Surrogate-model predictions for real and hypothetical materials (not first-principles results)

ML-r2SCAN+rVV10 predicts that the Pmn2₁ AgCd₂GaS₄(100)/Fm3̄m LuN(100) interface (remark: this method failed a lab check) has a work of separation of 0.80 J/m².
ML-r2SCAN+rVV10 gives BaAuScSe₃ in P2₁/m a hole mass of 0.58 m_e.
ML-r2SCAN+U gives Fe₂OsO₆ in Pbcn a formation energy of -1.39 eV/atom.
ML-r2SCAN+rVV10 gives amorphous Nb41Pd41B18 oxide (remark: a learned potential made the glass) a formation energy of -2.13 eV/atom.
ML-r2SCAN+rVV10 gives Zn₀.₇₂Ge₀.₂In₀.₀₈O₁.₂₄ glass (remark: a learned potential made the glass) a density of 5.41 g/cm³.
ML-r²SCAN predicts that the NbGe₂/GaAs(100) metal-semiconductor junction has an interface energy of 1.18 J/m².
ML-HSE06 predicts that the Al_Mg defect in MgZn₂O₃ in Imm2 (remark: further charges may be stable) has a transition level above valence band (+1/0) of 3.19 eV.
ML-r²SCAN predicts that Ta₂W₂O₁₁ in C2/m has an electronic permittivity of 4.66.
ML-r²SCAN gives BaLaGe₂Si₂ in P3̄m1 a formation energy of -0.60 eV/atom.
ML-HSE06 gives the C_N defect in BN in P6₃/mmc (remark: further charges may be stable) a transition level above valence band (0/-1) of 2.34 eV.
ML-r2SCAN with HSE06 band edges predicts that the ScB₁₂/Si(110) metal-semiconductor junction, with S segregation (remark: this method failed a lab check) has an electron barrier of 0.31 eV.
ML-RPBE gives Ba₆PdP₂(201̄) in C2/m an adsorption energy of C by RPBE of 3.30 eV.
ML-r²SCAN gives amorphous SiO₂ with a Sr₃W overlayer (remark: a learned potential made the glass; this method failed a lab check) an effective work function of 2.90 eV.
ML-r2SCAN+rVV10 with HSE06 band edges gives a film of Immm CsS(011) on R3̄m Ca₂PI(101̄1) a valence offset (film less substrate) of -0.51 eV.
ML-RPBE predicts that the (001) surface of Ga4SiNi6Rh2C in P4/mmm has an adsorption energy of N by RPBE of 0.23 eV.
ML-r2SCAN+rVV10 gives amorphous Ga49Sn45Mg6 oxide (remark: a learned potential made the glass) a formation energy of -1.91 eV/atom.